Y2In on Ga2AsSb(001); ML-DFT-r2SCAN; interfacial energy γ: -1.66 J m⁻²
Sr4Li3Y3Pd4Pt2 (P4/mbm); ML-DFT-r2SCAN; modulus of elasticity in shear: 20.7 GPa
Sc4TiN4 (R-3m); ML-DFT-r2SCAN; B_0: 168 GPa
Ba2Sr2P2O (I4/mmm); ML-DFT-HSE06; optical dielectric constant: 6.55
cubic SnF3(100)/monoclinic As2Te3(201) interface; ML-r2SCAN+rVV10 with HSE06 band edges; band offset VBM(film) − VBM(substrate): -2.72 eV
Ti2Al2Ni4O11 (Pmc21); ML-DFT-r2SCAN; CBM effective mass: 2.76 m_0
amorphous Ta69Sr31 oxide; ML-r2SCAN+rVV10 (remark: a learned potential made the glass); formation energy: -3.17 eV/atom
Mg16TaNb31O96 (P1); ML-DFT-r2SCAN; predicted energy gap: 3.52 eV
AcK2Te4 (I4_1/a); ML-DFT-r2SCAN (remark: without LO-TO splitting); highest-frequency Γ mode without LO–TO splitting: 155 cm^-1
Li4HfZrAg9Pd (R3m); ML-DFT-r2SCAN; plasma frequency: 3.63 eV
(100) LiBaB3S6 surface (Cc), from the bulk band edges; ML-DFT-r2SCAN; ionization potential: 6.04 eV
SrZrO3/BaSnO3 heterojunction, pseudomorphic on KTa0.75Nb0.25O3(001); an ML model of a dielectric-dependent hybrid + spin-orbit coupling (remark: this method failed a lab check); band offset CBM(second layer) − CBM(first layer): -2.48 eV